{"compound": "orthorhombic GaBiS3", "space_group": "Ama2", "method": "ML-r²SCAN+rVV10", "band gap pressure coefficient [meV/GPa]": -72}
{"compound": "La6CrFeO12", "space_group": "Pbcm", "method": "ML-r²SCAN+U", "band gap pressure coefficient [meV/GPa]": -14}